About these data: all values are estimated by a machine-learned model of the named method and are neither calculated nor measured. Some random noise has been added.

Density functional theory with estimated r²SCAN puts the segregation energy (best interface site versus semiconductor bulk, negative values favour pile-up) for Zn occupying one Si site located at the Si(001)/amorphous Y$_2$O$_3$ boundary (remark: an idealized interface; a learned potential made the glass) at -0.3 eV.
With exchange and correlation described by estimated r²SCAN, the interface segregation energy for the Sc_i defect at the interface that Si(110) forms with GdSi (remark: an idealized interface) is -1.3 eV.
The estimated r²SCAN number for the segregation energy per dopant atom of ZrSi$_2$ (C49) on SiGe(110) with an extra Cr atom between lattice sites at the interface (remark: an idealized interface) is -2.20 eV.
With the estimated r²SCAN functional, the bulk-to-interface segregation energy for one N atom in an interstitial position at the plane of contact between Pt$_3$Sn and Si(001) (remark: an idealized interface) works out to -2.5 eV.
With estimated r²SCAN, the bulk-to-interface transfer energy (dopant energy at the best interface site minus that in the semiconductor) for V$_3$Ge (relaxed from COD 1538974) on Si(110) with the Bi-on-Si substitution at the interface (remark: an idealized interface) is about -0.9 eV.
Next is the K/Si(001) interface with the F_i defect (remark: an idealized interface), where estimated r²SCAN puts the dopant segregation energy (positive if the dopant prefers the semiconductor interior to every interface site) at -3.73 eV.
With the estimated r²SCAN functional, the solute segregation energy (energy with the dopant at its preferred interface site less that with it in the semiconductor) for the Zn/SiGe(001) interface with a single Mo interstitial (remark: an idealized interface) works out to -1.8 eV.
Estimated r²SCAN segregation energy (energy change on moving the dopant from inside the semiconductor to its most stable interface site) for the Sn/Si(110) interface with Ga on a host lattice site (remark: an idealized interface): -0.78 eV.
Estimated r²SCAN best-site segregation energy (interface minus semiconductor interior) for substitutional Be on the Si site in the interfacial region of amorphous AlN$_{0.14}$O$_{1.29}$/Si(001) (remark: an idealized interface; a learned potential made the glass): -1.1 eV.
Using estimated r²SCAN, we find that the minimum segregation energy (interface minus semiconductor interior, at the most favourable site) for the Ag interstitial at the boundary between Si(110) and a film of Ca (remark: an idealized interface) is -2.8 eV.
The estimated r²SCAN number for the interfacial dopant segregation energy of Sb at a site normally held by Si where V$_3$Si meets SiGe(110) (remark: an idealized interface) is -0.7 eV.
In the case of As on a host lattice site at the plane of contact between NbNi$_3$ and SiGe(001) (remark: an idealized interface), the bulk-to-interface transfer energy (dopant energy at the best interface site minus that in the semiconductor) from estimated r²SCAN is -0.9 eV.
This section concerns interstitial Pd at the buried interface of MoN-covered Si(001) (remark: an idealized interface), whose interfacial segregation energy (energy at the preferred interface site, taking the semiconductor interior as zero) in estimated r²SCAN is -1.8 eV.
The segregation energy (negative when the best interface site is more stable than a site inside the semiconductor) for the Be_Si substitutional defect at the interface between Lu and Si(001) (remark: an idealized interface), according to estimated r²SCAN, is -2.40 eV.
As for the Fe interstitial where ZrRu (relaxed from COD 1539013) meets Ge(111) (remark: an idealized interface), the minimum segregation energy (interface minus semiconductor interior, at the most favourable site) with estimated r²SCAN comes out at -3.98 eV.
Based on estimated r²SCAN, the interface segregation energy for the S interstitial at the interface between TiB$_2$ (AlB2 type) and Ge(001) (remark: an idealized interface) is estimated at -2.8 eV.
Based on estimated r²SCAN, the interfacial segregation energy (energy at the preferred interface site, taking the semiconductor interior as zero) for O at an interstitial site at the NbPtSi/Si(001) interface (remark: an idealized interface) is estimated at about -0.8 eV.
In the estimated r²SCAN description of a single Ti interstitial at the interface that Si(111) forms with W (bcc) (remark: an idealized interface), the dopant segregation energy (best interface site relative to the semiconductor interior, negative if the interface is preferred) is about -1.5 eV.
